Surrogate-model predictions for materials that may not exist (not calculations).

formula & symmetry & case & functional & remark & result \\
\hline
CuPtSiO5 & Pmn21 & - & ML-r2SCAN+U+rVV10 & - & rigidity modulus 59 GPa \\
a-Ge$_{23}$Sb$_{4}$Se$_{52}$Te$_{21}$ & - & - & ML-r2SCAN with HSE06's shift & a learned potential made the glass; this method failed a lab check & estimated E$_{g}$ (Tauc) 1.24 eV \\
BaSn(GaO$_{3}$)$_{2}$ & R-3 & - & ML-r2SCAN, without spin-orbit coupling, over all directions & - & conduction-band effective mass 0.37 m_e \\
AlMo$_{3}$O$_{6}$ & C2/m & - & ML-DFT (r2SCAN) & - & heat of formation -2.11 eV atom⁻¹ \\
Zn$_{0.5}$Cd$_{0.375}$Mg$_{0.125}$S–InGaP (43.75% In) heterointerface on a (110) InAs substrate & - & - & ML-HSE06 with spin–orbit coupling & this method failed a lab check & VBM of Zn$_{0.5}$Cd$_{0.375}$Mg$_{0.125}$S relative to In$_{0.4375}$Ga$_{0.5625}$P -0.98 eV \\
Ti$_{9}$N$_{7}$ & I4/m & (130) facet & ML-DFT (r2SCAN) & - & work function 2.96 eV \\
K$_{2}$PtTe$_{2}$ & Immm & - & ML-r2SCAN+rVV10 & - & rigidity modulus 14.1 GPa \\
Na$_{3}$IrO$_{5}$ & C2/m & - & ML-DFT (r2SCAN) & - & estimated energy band gap 0.26 eV \\